Surrogate-model predictions

zinc-blende BAs, complex of La in place of one B atom and La on the B site | ML-estimated HSE06 | binding energy at E_F = the conduction band's bottom: -0.1 eV
β-Si3N4, extra, interstitial Li atom paired with interstitial Mn | ML-predicted HSE06 | pair binding energy for a Fermi level at the valence band's top: -1.28 eV
rutile TiO2 (space group P42/mnm), nearest-neighbour configuration of Ag substituting for Ti and an interstitial C atom | ML-HSE06 | binding energy (positive if they attract) (Ag_Ti(-3) + C_i(+4) → Ag_Ti–C_i(+1)): 1.36 eV
zinc-blende ZnS, Li on Zn's site next to Nb on Zn's site | ML-predicted HSE06 | stabilization energy of the pair in Li_Zn(-1) + Nb_Zn(+1) → Li_Zn–Nb_Zn(0): 0.51 eV
wurtzite GaN, Ca on Ga's site next to interstitial Cr | surrogate HSE06 | binding energy of the 0 complex: 0.91 eV
beta-Ga2O3 (space group C2/m), one Re atom in place of a host Ga atom adjacent to Ge substituting for Ga | ML-HSE06 | binding energy (positive if they attract) (between neutral defects): 0 eV
bcc W, K_W with a neighbouring V_W | estimated r2SCAN | rate-limiting migration barrier: 2.18 eV
α-Al2O3, Mg-on-Al substitution in the first coordination shell of one Nb atom in place of a host Al atom | ML-estimated HSE06 | Fermi-level-dependent binding energy at mid-gap: 0.71 eV
GeO2, vacancy-assisted N on O sites (with V_O), q = +3, rutile | ML-estimated r2SCAN | migration barrier: 2.22 eV
diamond, single Cu atom replacing C and substitutional N on the C site on neighbouring sites | estimated HSE06 (remark: shallow levels aren't counted) | transition level for +1/0 relative to the VBM: 0.82 eV
wurtzite AlN (space group P63mc), first-neighbour pair formed by the Zr-on-Al substitution and substitutional P on the N site | estimated HSE06 | binding energy (positive if they attract) (P_N(+2) + Zr_Al(+1) → P_N–Zr_Al(+3)): -0.73 eV
bulk 2H-MoS2, Cl_S-Mn_Mo complex | ML-predicted HSE06 (remark: shallow levels aren't counted) | 0/-1 level, VBM-referenced: 1.34 eV
tetragonal SrTiO3, As occupying one Sr site with Fe substituting for Ti as its nearest neighbour | ML-estimated HSE06 | stabilization energy of the pair in As_Sr(+3) + Fe_Ti(+1) + h⁺ → As_Sr–Fe_Ti(+5): -0.02 eV
fluorite CeO2, extra, interstitial Cu atom beside As at a Ce site | estimated HSE06 | pair binding energy (As_Ce(+1) + Cu_i(+3) → As_Ce–Cu_i(+4)): 0.68 eV
ZnSe (space group F-43m), interstitially diffusing Ge in the 0 charge state, zinc-blende | ML-HSE06 | migration enthalpy: 0.61 eV
In2O3, Mo interstitial in charge state +4, bixbyite | estimated r2SCAN | migration barrier: 1.53 eV
monoclinic HfO2, Cr interstitial paired with the Mn_Hf substitutional defect at nearest-neighbour distance | ML-HSE06 | pair binding energy (Mn_Hf(-1) + Cr_i(+1) → Mn_Hf–Cr_i(0)): 1.93 eV
bulk hexagonal BN, B on N's site next to Se on N's site | ML-HSE06 | binding energy associated with B_N(0) + Se_N(+1) → B_N–Se_N(+1): 0.51 eV
α-quartz SiO2, complex of an As_O substitution and Zn replacing a Si atom | ML-predicted HSE06 (remark: shallow levels aren't counted) | transition level above valence band (+2/+1): 1.5 eV
WC-type TaN, Zr substituting N and migrating via a N vacancy | estimated r2SCAN | migration barrier: 4.9 eV
rutile SnO2 (space group P42/mnm), Ge atom occupying a Sn site beside substitutional Ca on the Sn sublattice | ML-predicted HSE06 (remark: shallow levels aren't counted) | depth of the 0/-1 level below the CBM: 1.87 eV
monoclinic ZrO2, nearest-neighbour configuration of one C atom in place of a host O atom and one Mn atom in place of a host Zr atom | surrogate HSE06 | association energy for C_O(+1) + Mn_Zr(-2) → C_O–Mn_Zr(-1): 1.56 eV
InGaZnO4 (space group P2/m), Be on In's site next to Ge on Zn's site, an ordered alloy | surrogate HSE06 | reaction energy gain for Be_In(0) + Ge_Zn(+2) → Be_In–Ge_Zn(+2): 0.12 eV
SiGe, ordered as zinc blende (the real alloy is random), Cu_i-O_i pair | estimated HSE06 | binding energy (positive if they attract) (Fermi level at the conduction band's bottom): 0.34 eV
diamond cubic Si (space group Fd-3m), nearest-neighbour configuration of an extra Cl atom between lattice sites and one Ni atom in an interstitial position | estimated HSE06 | stabilization energy of the pair in Cl_i(0) + Ni_i(0) → Cl_i–Ni_i(0): 0.32 eV
HfSiO4 (space group I41/amd), first-neighbour pair formed by a single H interstitial and the C-on-O substitution | ML-estimated HSE06 (remark: shallow levels aren't counted) | +5/+3 charge-state transition energy above the VBM: 1.91 eV
InP, mobile interstitial Sc, q = +3, zinc-blende | ML-HSE06 | migration barrier: 1.73 eV
wurtzite ZnO, Al_Zn substitutional defect paired with N substituting for O at nearest-neighbour distance | surrogate HSE06 | pair binding energy (Al_Zn(+1) + N_O(-1) → Al_Zn–N_O(0)): 0.85 eV
zinc-blende CdTe, interstitial Sb atom with charge +2 | ML-HSE06 | migration barrier: 0.76 eV
Co (space group P63/mmc), vacancy-assisted As on Co sites (with V_Co), hcp | ML-predicted r2SCAN | long-range migration barrier: 0.8 eV
4H-SiC (space group P63mc), complex of substitutional aluminum on the carbon sublattice and a tungsten atom occupying a silicon site | ML-HSE06 | binding energy evaluated at the valence band's top: 0.09 eV
zinc-blende GaAs (space group F-43m), interstitial H atom in the first coordination shell of Re occupying one Ga site | ML-HSE06 | binding energy with the Fermi level at the valence band's top: -0.19 eV